Approximate values from a learned model:

Task: estimate the ML-r²SCAN with HSE06's shift result for amorphous Al53S47 (remark: a learned potential made the glass; this method failed a lab check).
Answer: estimated Tauc bandgap Eg 2.76 eV

Q: What does ML-HSE06 give for K2MoO7S in Cc, #9?
A: The high-frequency dielectric constant is 2.50.

Q: What does ML-r²SCAN+rVV10 give for the (001) GaO3 surface in C2/m, #12?
A: The E_surf is 0.16 J m-2.

Task: estimate the ML-r²SCAN+U result for AlMg2Li5F12 in P21/c, #14 (remark: without LO-TO splitting).
Answer: highest Γ-point phonon frequency 675 cm-1

Task: estimate the ML-r²SCAN with HSE06 band edges result for a Sn contact on F-terminated diamond (110) (remark: this method failed a lab check).
Answer: electron Schottky barrier 0.89 eV

Q: What does ML-HSE06 with spin–orbit coupling give for Ga0.8125In0.1875As/Al0.6875In0.3125As on GaAs(001) (remark: this method failed a lab check)?
A: The barrier height for electrons going from In0.1875Ga0.8125As to In0.3125Al0.6875As is 0.41 eV.

Q: What does ML-r²SCAN with HSE06 band edges give for Tb on the Cd site (Tb_Cd) in Ga4CdAs4Se in R3m, #160 (remark: further charges may be stable; 4f levels left out)?
A: The (+/0) thermodynamic transition level above the valence band edge is 1.11 eV.

Q: What does ML-r2SCAN give for the (21-30) CuPt surface in P63/mmc, #194?
A: The E_surf is 1.85 J m-2.

Task: estimate the ML-r2SCAN result for PtLa4CSe2 in R-3m, #166.
Answer: rigidity modulus 32.7 GPa

Q: What does ML-r2SCAN give for Si5O2N2 in P21, #4?
A: The compression modulus is 106 GPa.

Task: estimate the ML-r²SCAN+rVV10 result for non-crystalline Si–Te–Se (20 at.% Si, 13 at.% Te and 67 at.% Se) (remark: a learned potential made the glass).
Answer: density (d) 3.93 g/cc

Q: What does ML-r²SCAN+rVV10 give for VCu3Ge2O8 in P1?
A: The rigidity modulus is 30.1 GPa.

Q: What does ML-r2SCAN give for a-ZrO2 with a crystalline IrZn metal gate (remark: a learned potential made the glass)?
A: The work per unit area to separate the interface without relaxation is 1.58 J m-2.

Q: What does ML-r²SCAN with hybrid band edges give for the a-Ca2La2O5–Ga2AsSb interface (remark: a learned potential made the glass; this method failed a lab check)?
A: The conduction band offset (CBO, Ca2La2O5 relative to Ga2AsSb) is 2.22 eV.

Task: estimate the ML-r2SCAN result for SnZnO2F2 in Pmmm, #47 (remark: without LO-TO splitting).
Answer: highest Γ-point phonon frequency 713 cm-1

Task: estimate the ML-r²SCAN+rVV10 result for ScS (100) deposited on PbCl2 (001), lattice match 3 (remark: this method failed a lab check).
Answer: work of separation W_sep 0.62 J m-2

Q: What does ML-r²SCAN and r²SCAN+rVV10 give for Li2Ca2AsP in P-6m2, #187?
A: The low-frequency dielectric constant is 16.7.

Task: estimate the ML-r2SCAN result for a-HfO2 with a CaTi metal gate, interfacial oxygen 7 nm⁻² (remark: a learned potential made the glass; this method failed a lab check).
Answer: gate electrode EWF 3.29 eV

Q: What does ML-r²SCAN+rVV10 give for BaZnO2 (01-12) deposited on cubic GeTe (110) (remark: this method failed a lab check)?
A: The work of separation W_sep is 1.07 J m-2.

Task: estimate the ML-r²SCAN+rVV10 result for C19H16BrNO in P21, #4.
Answer: estimated VBM–CBM gap 3.07 eV

Q: What does ML-r²SCAN+rVV10 give for Fm-3m BaSe(100) on I4/m Ba2CaWO6(110) (remark: this method failed a lab check)?
A: The work of separation W_sep is 0.89 J m-2.

Q: What does ML-r2SCAN give for a ScRh3 contact on 3C-SiC (110)?
A: The interfacial energy is 1.28 J m-2.

Task: estimate the ML-DD-RSH-CAM result for Zn on Al's site in ZnAl2Se4 in R-3m (remark: further charges may be stable).
Answer: (0/-) thermodynamic transition level above the valence band edge 0.48 eV

Task: estimate the ML-HSE06 with spin–orbit coupling result for Al0.375In0.625As/Al0.6875Ga0.3125As0.4375Sb0.5625 on InP(001) (remark: this method failed a lab check).
Answer: barrier height for holes going from In0.625Al0.375As to Al0.6875Ga0.3125As0.4375Sb0.5625 -0.35 eV